cesium scandium hafnium selenide (Cs2Sc2HfSe6) in C2/m, monoclinic | ML-r2SCAN + spin-orbit coupling | conduction spin splitting: 0.0 meV
AgBa4Y2B8O18Cl3 in P42nm, tetragonal | ML-r2SCAN + spin-orbit coupling | conduction spin splitting: 0.0 meV
C14H14Br2O2Se in P-1, triclinic | ML-r2SCAN + spin-orbit coupling | conduction spin splitting: 0.0 meV
Ba6GaRhS8Cl2 in Pnma, orthorhombic | ML-r2SCAN + spin-orbit coupling | conduction spin splitting: 0.0 meV
Pt2GeS6 in C2/m, monoclinic | ML-r2SCAN + spin-orbit coupling | conduction spin splitting: 0.0 meV
Ba2AcAlO5 in I4/mcm | ML-r2SCAN + spin-orbit coupling | conduction spin splitting: 0.0 meV
Al(NO3)3 in P-3c1, trigonal | ML-r2SCAN + spin-orbit coupling | conduction spin splitting: 0.0 meV
SO(AsF6)F3 in Cmc21, orthorhombic | ML-r2SCAN + spin-orbit coupling | conduction spin splitting: 0.0 meV